# Properties predicted by machine learning

* ordered Ge$_{0.5}$Sn$_{0.5}$As (space group Cm, monoclinic): ML-DD-RSH-CAM with spin-orbit coupling estimated band gap 0.84 eV